Approximate values from a learned model for real and hypothetical materials (not first-principles results)

At the ML-r2SCAN with HSE06 band edges level, an antimony antisite on the palladium site in O6PdSb2Zr in C2 (at the allowed chemical potentials that minimize its formation energy) (remark: further charges may be stable) shows a formation energy (EF = Eg/2) of 1.45 eV.
According to ML-GW (G0W0@HSE06), Li2Mg3P4Sn in P-3m1 has a predicted energy gap of 1.21 eV.
At the ML-DFT (r2SCAN) level, amorphous Sn0.46Ge0.32W0.18Al0.04Ox (remark: a learned potential made the glass) shows a low-frequency dielectric constant of 10.9.
At the ML-r2SCAN+rVV10 level, the Ca3VN3(001)/Pb2ZrTiO6(100) [perovskite (110)] interface (remark: this method failed a lab check) shows an interfacial work of separation of 2.08 J/m².